Estimated by a model fitted to DFT

Q: What does ML-predicted r²SCAN+rVV10 give for the ZnWO4 (010)/Y (0001) interface (remark: this method failed a lab check: a work of adhesion's change between two substrates)?
A: The reversible work per unit area to separate the interface into two free surfaces is 2.76 J m⁻².

Q: What does ML-predicted r²SCAN+rVV10 give for P-4m2 Ga2AsP(100) [zincblende (110)] on R-3 CaSnO3(01-12)?
A: The work per unit area to separate the interface into two free surfaces is 1.24 J m⁻².

Q: What does ML-predicted r²SCAN+rVV10 give for the MoSi2 (101)/Pt3Sn (111) interface (remark: this method has passed no lab check, and failed one on pairs that react)?
A: The reversible work per unit area to separate the interface into two free surfaces is 3.34 J m⁻².

Q: What does ML-predicted r²SCAN+rVV10 give for hexagonal TiSe (10-10) deposited on cubic SiC2N4 (100) (remark: this method failed a lab check: work of separation)?
A: The work per unit area to separate the interface into two free surfaces is 1.55 J m⁻².

Q: What does ML-predicted r²SCAN+rVV10 give for orthorhombic SrCaGe (100) deposited on trigonal MgBe2N2 (0001)?
A: The work per unit area to separate the interface into two free surfaces is 0.44 J m⁻².

Q: What does ML-predicted r²SCAN+rVV10 give for P63/mmc Tm(0001) on Pbcn FeAl3Si2(001)?
A: The work per unit area to separate the interface into two free surfaces is 3.29 J m⁻².

Task: estimate the ML-predicted r²SCAN+rVV10 result for tetragonal Ir3Si (001) deposited on fcc Cu (111).
Answer: work per unit area to separate the interface into two free surfaces 4.23 J m⁻²

Task: estimate the ML-predicted r²SCAN+rVV10 result for hexagonal Ti (10-10) deposited on tetragonal SrNb4O6 (001).
Answer: work per unit area to separate the interface into two free surfaces 2.62 J m⁻²

Q: What does ML-predicted r²SCAN+rVV10 give for the ZrSi (111)/Fe (110) interface (remark: this method has passed no lab check, and failed one on pairs that react)?
A: The reversible work per unit area to separate the interface into two free surfaces is 3.67 J m⁻².

Q: What does ML-predicted r²SCAN+rVV10 give for monoclinic TaSb2 (20-1) deposited on rhombohedral Sb2Te3 (0001) (remark: this method failed a lab check: work of separation)?
A: The work per unit area to separate the interface into two free surfaces is 0.37 J m⁻².

Task: estimate the ML-predicted r²SCAN+rVV10 result for fcc Au (100) deposited on cubic YPd3 (110).
Answer: work per unit area to separate the interface into two free surfaces 3.03 J m⁻²

Q: What does ML-predicted r²SCAN+rVV10 give for rhombohedral LiPb (11-20) deposited on cubic Fe (110)?
A: The work per unit area to separate the interface into two free surfaces is 2.13 J m⁻².

Q: What does ML-predicted r²SCAN+rVV10 give for tetragonal BaNb7O9 (001) deposited on γ′-Cu3Al (021)?
A: The work per unit area to separate the interface into two free surfaces is 1.39 J m⁻².

Task: estimate the ML-predicted r²SCAN+rVV10 result for tetragonal Nb3Si (100) deposited on orthorhombic TiSi (210).
Answer: work per unit area to separate the interface into two free surfaces 3.59 J m⁻²

Q: What does ML-predicted r²SCAN+rVV10 give for tetragonal CuAu (001) deposited on B2 TiTc (111)?
A: The work per unit area to separate the interface into two free surfaces is 4.24 J m⁻².

Task: estimate the ML-predicted r²SCAN+rVV10 result for I4/mcm Mo5Si3(110) on P-6m2 LiPd(0001).
Answer: work per unit area to separate the interface into two free surfaces 3.67 J m⁻²

Q: What does ML-predicted r²SCAN+rVV10 give for cubic LaMg2 (100) deposited on tetragonal Ni3P (100)?
A: The work per unit area to separate the interface into two free surfaces is 2.96 J m⁻².

Q: What does ML-predicted r²SCAN+rVV10 give for orthorhombic Cu2GeTe3 (121) deposited on hcp Lu (10-10)?
A: The work per unit area to separate the interface into two free surfaces is 2.86 J m⁻².

Task: estimate the ML-predicted r²SCAN+rVV10 result for P4/mmm CuAu(110) on P63/mmc ScTe(10-13).
Answer: work per unit area to separate the interface into two free surfaces 2.2 J m⁻²

Task: estimate the ML-predicted r²SCAN+rVV10 result for hexagonal Tc (0001) deposited on 4H-CdBr2 (0001) [4H polytype] (remark: this method failed a lab check: work of separation).
Answer: work per unit area to separate the interface into two free surfaces 0.42 J m⁻²

Task: estimate the ML-predicted r²SCAN+rVV10 result for B2 VTc (110) deposited on cubic ZrO2 (110) (remark: this method failed a lab check: work of separation).
Answer: work per unit area to separate the interface into two free surfaces 2.19 J m⁻²

Task: estimate the ML-predicted r²SCAN+rVV10 result for F-43m CdS(110) on Pm-3m KMgF3(100).
Answer: work per unit area to separate the interface into two free surfaces 0.45 J m⁻²

Task: estimate the ML-predicted r²SCAN+rVV10 result for TaN (10-11) (P-62m) deposited on tetragonal HfO2 (100) (remark: this method failed a lab check: work of separation).
Answer: work per unit area to separate the interface into two free surfaces 2.16 J m⁻²

Q: What does ML-predicted r²SCAN+rVV10 give for cubic GeTe (110) deposited on tetragonal AgGaSe2 (101)?
A: The work per unit area to separate the interface into two free surfaces is 0.43 J m⁻².